These calculated values have been blurred a little, so none is exact

At the approximate HSE06 level, a complex of B at a N site and B replacing a N atom in h-BN (P63/mmc) shows a transition level above valence band (+1/0) of 0.8 eV.
According to approximate HSE06, a complex of an Ag_Zn substitution and a missing Zn atom in wurtzite ZnO (P63mc) has a binding energy (positive if they attract) (Ag_Zn(0) + v_Zn(-2) → Ag_Zn–v_Zn(-2)) of 0.88 eV.
At the approximate HSE06 level, a complex of Zn substituting for Ga and a missing Ga atom in zinc-blende GaP (remark: Zn_Ga–v_Ga(0) can rearrange into a lower defect; the host may rearrange around Zn_Ga–v_Ga(0); Zn_Ga–v_Ga(-1) can rearrange into a lower defect; the host may rearrange around Zn_Ga–v_Ga(-1); Zn_Ga–v_Ga can rearrange into a lower defect) shows a ε(0/-1) − E_V of 0.75 eV.
At the approximate HSE06 level, a complex of C substituting for O and C in place of one Si atom in alpha-quartz SiO2 (P3221) shows a (+1/0) level measured from the valence band maximum of 3.48 eV.
According to approximate HSE06, a single La atom replacing Zr as a nearest neighbour of Al at a site normally held by Hf in Hf0.5Zr0.5O2 in hafnia's polar orthorhombic form, with Hf and Zr in alternate (001) planes (remark: Al_Hf–La_Zr(0) can rearrange into a lower defect; the host may rearrange around Al_Hf–La_Zr(0); Al_Hf–La_Zr can rearrange into a lower defect) has an energy gain upon Al_Hf(0) + La_Zr(0) → Al_Hf–La_Zr(0) of 1.58 eV.
At the approximate HSE06 level, Y on the Al site in α-Al2O3 (remark: at or just beyond a band edge in HSE06) shows a position of the 0/-1 level above the VBM of 8.42 eV.
According to approximate HSE06, Al on Ti's site next to Y on Ti's site in anatase TiO2 (I41/amd) (remark: the host may rearrange around Y_Ti(+1)) has an energy gain upon Al_Ti(-1) + Y_Ti(+1) → Al_Ti–Y_Ti(0) of 0.83 eV.
According to approximate HSE06, substitutional C on the As sublattice paired with a vacant Ga site in zinc-blende GaAs (remark: C_As–v_Ga can rearrange into a lower defect; v_Ga can rearrange into a lower defect) has a binding energy (positive if they attract) (C_As(-1) + v_Ga(-1) → C_As–v_Ga(-2)) of -0.26 eV.
According to approximate HSE06, C at a Ga site beside substitutional Al on the Ga sublattice in hexagonal GaN has a complex binding energy with E_F at the conduction band's bottom of -0.34 eV.
At the approximate HSE06 level, the Si vacancy immediately neighbouring Ga occupying one Si site in Si-I shows a pair binding energy (Ga_Si(-1) + v_Si(+2) → Ga_Si–v_Si(+1)) of 1.53 eV.
According to approximate HSE06, Ta substituting for Hf and the Si_Hf substitutional defect side by side in polar orthorhombic HfO2 has an energy released by the reaction Si_Hf(-1) + Ta_Hf(0) → Si_Hf–Ta_Hf(-1) of 0.32 eV.
At the approximate HSE06 level, one H atom in an interstitial position paired with a vacancy on the O sublattice at nearest-neighbour distance in wurtzite BeO (remark: the atom fills the vacancy) shows a transition level above valence band (+1/-1) of 7.02 eV.